Output of a DFT surrogate for real and hypothetical materials

Within ML-DFT-HSE06, Nb4GaTe8 (space group R3m) is found to have a predicted energy gap of 0.41 eV.

amorphous Si2B2O7 on GaN was studied in ML-r²SCAN with hybrid band edges (remark: a learned potential made the glass; this method failed a lab check), where its conduction band offset (Si2B2O7 relative to GaN) equals 4.44 eV.

aluminum titanate(100) (space group Amm2) (from the bulk band edges) was studied in ML-DFT-r2SCAN, where its ionization potential equals 6.92 eV.

Mo2Ra3O9 (space group R-3m) was studied in ML-DFT-HSE06, where its high-frequency dielectric constant equals 4.15.

In on the Ag site (In_Ag) in InAgGeS4 (space group I-4) was studied in ML-r²SCAN with HSE06 band edges (remark: further charges may be stable), where its trap level Et − Ev (0/+) equals 1.75 eV.

Within ML-r²SCAN+rVV10, amorphous zirconium aluminum silicon oxynitride (Al/(Zr+Al+Si) = 0.32, Si/(Zr+Al+Si) = 0.08, N/(N+O) = 0.37) (remark: a learned potential made the glass) is found to have a density (d) of 4.74 g/cc.

a-Al0.46Y0.23Si0.17Ta0.14O1.725 was studied in an ML model of a learned potential, where its mass per unit volume equals 4.26 g/cc.

The (110) surface of LiNiSe2 (space group I41/amd) was studied in ML-DFT-r2SCAN, where its vacuum work function equals 5.21 eV.

Mn3Co (space group P4_2/mnm) was studied in ML-r²SCAN+rVV10, where its shear elastic modulus equals 66 GPa.

Within ML-HSE06+SOC, the Sn0.0625Ge0.9375/In0.1875Al0.375Ga0.4375As interface, coherently strained to (001)-oriented Si0.25Ge0.75 (remark: this method failed a lab check) is found to have a CBO (In0.1875Al0.375Ga0.4375As − Ge0.9375Sn0.0625) of 0.18 eV.

Within ML-DFT-HSE06, LaLuO3 (space group Imma) is found to have a high-frequency dielectric constant of 4.07.

the Nb4O5(201)/K3Sb(10-11) interface was studied in ML-r²SCAN+rVV10 with HSE06 band edges (remark: this method failed a lab check), where its n-SBH equals -0.25 eV.